At the ML-r²SCAN level, OsPt15B16 (Cm) shows a sunlight absorbed by an opaque piece of 46 %.

According to ML-r²SCAN, Hf4Mn2Nb7C7 (I4/mmm) has a sunlight absorbed by an opaque piece of 46 %.

According to ML-r²SCAN, ScNiIrAl (F-43m) has a sunlight absorbed by an opaque piece of 43 %.

At the ML-r²SCAN level, Y2Pt3Sr (R-3m) shows a sunlight absorbed by an opaque piece of 43 %.

At the ML-r²SCAN level, Mn3Cr2Fe2Pt3F10 (P4/mmm) shows a sunlight absorbed by an opaque piece of 68 %.

According to ML-r²SCAN, LiCaZn (C2/m) has a sunlight absorbed by an opaque piece of 22 %.

According to ML-r²SCAN, Y2ZnIn2 (C2/m) has a sunlight absorbed by an opaque piece of 47 %.

According to ML-r²SCAN, dichromium nitride (P6_3/mmc) has a sunlight absorbed by an opaque piece of 48 %.

According to ML-r²SCAN, CaMg5MnNi4Pt (R3) has a sunlight absorbed by an opaque piece of 36 %.

According to ML-r²SCAN, Sc3Ru2Pt (P4/mmm) has a sunlight absorbed by an opaque piece of 41 %.

According to ML-r²SCAN, TbTa6Mo2 (C2/m) has a sunlight absorbed by an opaque piece of 37 %.

According to ML-r²SCAN, SiTi5Ir6 (Immm) has a sunlight absorbed by an opaque piece of 44 %.

According to ML-r²SCAN, Ba2Mg4Zn3Co (P-4m2) has a sunlight absorbed by an opaque piece of 34 %.

At the ML-r²SCAN level, SrIrZn2 (R3m) shows a sunlight absorbed by an opaque piece of 41 %.

According to ML-r2SCAN+rVV10, Sc4AsSe3 (Pmmm) has a sunlight absorbed by an opaque piece of 50 %.

According to ML-r²SCAN, Mg10Co3Pd5 (P-1) has a sunlight absorbed by an opaque piece of 32 %.